1. Ag₃La₂SbS₆ [C2/m]: ML-r²SCAN mh 0.48 m0
2. Zr₂AlTe₄ [Fd3̄m]: ML-r²SCAN predicted bandgap energy 0.00 eV
3. Pd8Pt [I4/mmm]: ML-r²SCAN ħω_p 6.48 eV
4. ZrNa₂Cl₆ [R3̄]: ML-r2SCAN+rVV10 mh 2.95 m0